# A fitted model's guesses

When Ho on Zr's site in MgZrN2 (R-3m) (in the growth that favours it most) is calculated with ML-r2SCAN with HSE06 band edges (remark: further charges may be stable), the formation energy with Fermi level in mid gap is 1.07 eV.
We ran ML-r2SCAN+rVV10 on La(H2PO2)3·H2O (P-1) and found that its shear modulus is 11.2 GPa.
We ran ML-r2SCAN with HSE06 band edges on a Mg vacancy defect in GaMg2CuS4 (I-42m) (at the allowed chemical potentials that minimize its formation energy) (remark: further charges may be stable) and found that its formation energy with Fermi level in mid gap is 0.86 eV.
We ran ML-HSE06 hybrid DFT on Be substituting for B in BaAl2O7B2 (R32) (remark: further charges may be stable) and found that its transition level above valence band (0/-1) is 1.31 eV.
When Ca2Li2Ge2O9 (Pbcn) is calculated with ML-r2SCAN meta-GGA, the static dielectric constant is 8.5.
We ran ML-r2SCAN meta-GGA on CaAgPO4 (P-1) and found that its mean electron effective mass is 0.58 m_e.
When YScCSe (Pmna) is calculated with ML-r2SCAN, from the Fermi surface, the mean plasma frequency is 0.79 eV.
When In9Ti14Hf2 (I4/mmm) is calculated with ML-r2SCAN meta-GGA, the formation energy is -0.22 eV/atom.
When RbY8Ge5Bi2Sb (P3m1) is calculated with ML-r2SCAN+rVV10, the bulk modulus is 56 GPa.
When a neutral In vacancy defect in InPdSc (Cmcm) (In-rich chemical potentials) is calculated with ML-r2SCAN meta-GGA, the formation energy is 1.84 eV.
We ran ML-HSE06 hybrid DFT on AlMgO4 (P3m1) and found that its hole mass is 3.9 m_e.
We ran ML-r2SCAN with HSE06 band edges on RuGa on CdZnTe2(001) (remark: this method failed a lab check) and found that its electron barrier is 0.81 eV.
We ran ML-r2SCAN meta-GGA on a dilute Ge solute in iridium (Ir) (Fm-3m) and found that its heat of solution from its element is 0.46 eV.
When As and Cs on each other's sites in Cs2Sr3As4 (C2/m) (charge: 0) is calculated with ML-r2SCAN+rVV10, the energy to exchange two nearby atoms is 3.20 eV.
We ran ML-r2SCAN+rVV10 on amorphous Sn57Hf21Mg22 oxide (remark: a learned potential made the glass) and found that its density is 6.72 g/cm³.
When a neutral S vacancy defect in ordered ZnS0.75Se0.25 (C2/c) (S-rich chemical potentials) is calculated with ML-r2SCAN+rVV10, the formation energy is 3.89 eV.
When ZnLa2SiO6 (P-1) is calculated with ML-HSE06 hybrid DFT, the electronic permittivity is 3.62.
We ran ML-r2SCAN+rVV10 on amorphous Ca33Ge31Al21Si15 oxide (remark: a learned potential made the glass) and found that its Young's modulus is 77 GPa.
When InSr3S4F (Pnma) is calculated with ML-r2SCAN meta-GGA, the bulk modulus is 46.9 GPa.
We ran ML-r2SCAN meta-GGA on a neutral O vacancy in ZrMoO5 (P-1) (O-rich) and found that its formation energy is 3.77 eV.
We ran ML-r2SCAN+rVV10 on melt-quenched amorphous Si25.1Sr10La1.8O63 (remark: a learned potential made the glass) and found that its density is 3.23 g/cm³.
When a (201)-oriented Ca2SiB2O7 surface (P-421m) (from the bulk band edges) is calculated with ML-HSE06 hybrid DFT, the ionization energy is 7.52 eV.
We ran ML-r2SCAN+rVV10 on Co(0001) deposited on Ta-ended TaB2(0001) (aluminium diboride structure) (remark: this method failed a lab check) and found that its work of separation is 5.38 J/m².
When SnPt2MgBa (I-4m2) is calculated with ML-r2SCAN meta-GGA, the estimated band gap is 0.00 eV.
When C10H10F2O4S2 (P-1) is calculated with ML-HSE06 hybrid DFT, the estimated band gap is 4.77 eV.
We ran ML-r2SCAN with HSE06 band edges on a Pt vacancy defect in Pt2KS3 (R-3m) (remark: further charges may be stable) and found that its transition level above valence band (0/-1) is 1.04 eV.
When Cd2SiO5 (Imm2) is calculated with ML-r2SCAN meta-GGA, the electronic permittivity by r2SCAN is 3.10.
When a dilute Mn solute in lanthanum (La) (P63/mmc) is calculated with ML-r2SCAN meta-GGA, the heat of solution from its element is 0.63 eV.
When amorphous Al37Si24Ti21B18 oxide is calculated with ML-r2SCAN meta-GGA (remark: a learned potential made the glass), the static dielectric constant is 7.6.
When Pt8LaCaB2 (P6/mmm) is calculated with ML-r2SCAN meta-GGA, the bulk modulus is 186 GPa.
We ran ML-r2SCAN+rVV10 on Bi(0001) deposited on Mo2N(101) (anti-anatase structure) (remark: this method failed a lab check) and found that its work of separation is 1.36 J/m².
When AgMg(110) deposited on Si3N4(0001) (β-silicon nitride structure) is calculated with ML-r2SCAN+rVV10 with HSE06 band edges, the electron barrier is 3.55 eV.